# Machine-learning estimates for known or invented materials

| compound | space group | case | functional | remark | result |
|---|---|---|---|---|---|
| K4WO5(-121) slab | P-1 | from the bulk band edges | ML-DFT-HSE06 | - | ionisation energy 4.23 eV |
| Fm-3m Au(100) on P-3m1 SnS2(0001) | - | - | ML-r2SCAN+rVV10 with HSE06 band edges | this method failed a lab check | φBn 0.29 eV |
| SrPt9Cu26 | Pm-3 | - | ML-DFT-r2SCAN | - | formation energy per atom -0.14 eV/atom |
| MgInAlO4 | P4_122 | temperature: 300 K | ML-r2SCAN+U | - | lattice thermal conductivity κ_pure of isotopically pure material 19.0 W m⁻¹ K⁻¹ |
| BaPaTaO6 | P312 | - | ML-DFT-r2SCAN | without LO-TO splitting | ω_max(Γ) 718 1/cm |
| Cu2WS7 | P2_1 | v_W migration, ion charge: 1, path: the easiest | ML-r2SCAN+rVV10 on a learned potential's paths | - | migration energy ΔEm 1.77 eV |
| Ca11MnPd9Se6O24 | C2/m | temperature: 300 K | ML-r2SCAN+U | - | lattice thermal conductivity κ_pure of isotopically pure material 4.9 W m⁻¹ K⁻¹ |
| Co in Mo at 750 K | - | - | ML-DFT-r2SCAN | - | free energy change per solute atom on segregation from the bulk to grain boundaries -1.03 eV |
| Ca2AgP | R-3m | - | ML-DFT-HSE06 | - | estimated band gap Eg 0.68 eV |
| RuAl4 | Cmmm | (110) surface | ML-DFT-r2SCAN | - | electron work function 4.21 eV |
| amorphous As55Si45 | - | - | ML-DFT-r2SCAN | a learned potential made the glass | static dielectric constant 13.2 |
| rhombohedral MgTiO3 (10-14)/spinel ZnCr2O4 (110) interface | - | - | ML-r2SCAN+rVV10 with HSE06 band edges | - | VBO (MgTiO3 relative to ZnCr2O4) -1.78 eV |